Crystal & Space group & Functional & Shear modulus G [GPa] \\
\hline
Ti6ONb5 & C2/m & ML-r2SCAN meta-GGA & 37.7 \\
Sc3O4 & C2/m & ML-r2SCAN meta-GGA & 90 \\
NiRh2Pt2CdZn4 & P4/mmm & ML-r2SCAN meta-GGA & 68 \\
NbCu2Hg2 & I4/mmm & ML-r2SCAN meta-GGA & 26.8 \\